Estimated by a model fitted to DFT

monoclinic HfO2 (P21/c), N on O's site next to a vacancy of O by ML-predicted DFT-HSE06 -> pairing energy ((N_O–V_O) (q = +4) from N_O (q = +2) + V_O (q = +2), energy released on pairing) -0.38 eV
beta-gallium oxide (C2/m), complex formed by a rhenium-on-gallium substitution and the gallium self-interstitial by ML-estimated DFT-HSE06 -> pairing energy (Fermi level at the host's own trapped hole's level, energy released on pairing) -3.19 eV
diamond cubic silicon, complex formed by a substitutional bismuth dopant and the vanadium interstitial by surrogate DFT-HSE06 -> pairing energy ((Bi_Si–vanadium_i) (q = +1) from Bi_Si (q = +1) + vanadium_i (q = 0), energy released on pairing) 0.25 eV
m-zirconia, complex formed by a scandium-on-zirconium substitution and the beryllium interstitial by estimated DFT-HSE06 -> pairing energy (neutral pair from neutral constituents, energy released on pairing) 3.84 eV
molybdenite (molybdenum disulfide) (P63/mmc), complex formed by a phosphorus-on-sulfur substitution and a tin-on-molybdenum substitution by ML-DFT-HSE06 -> pairing energy ((P_S–Sn_Mo) (q = -2) from P_S (q = -1) + Sn_Mo (q = -1), energy released on pairing) -0.26 eV
wurtzite GaN (P63mc), Be on Ga's site next to Sb on Ga's site by ML-predicted DFT-HSE06 -> pairing energy (Fermi level at the valence band maximum, energy released on pairing) 0.59 eV
zinc-blende SiGe (F-43m), Br on Ge's site next to interstitial F, an ordered alloy by estimated DFT-HSE06 -> pairing energy (neutral pair from neutral constituents, energy released on pairing) 1.98 eV
wurtzite aluminum nitride (P63mc), complex formed by a scandium-on-aluminum substitution and a tin-on-aluminum substitution by ML-DFT-HSE06 -> pairing energy ((Sc_Al–Sn_Al) (q = +1) from Sc_Al (q = 0) + Sn_Al (q = +1), energy released on pairing) -0.02 eV
beta-silicon nitride (P63/m), complex formed by a lithium-on-silicon substitution and a silicon-on-nitrogen antisite defect by ML-estimated DFT-HSE06 -> pairing energy (neutral pair from neutral constituents, energy released on pairing) 8.26 eV
4H-silicon carbide (P63mc), complex formed by the iron interstitial and the hydrogen interstitial by surrogate DFT-HSE06 -> pairing energy ((Fe_i–H_i) (q = +1) from Fe_i (q = 0) + H_i (q = +1), energy released on pairing) 1.3 eV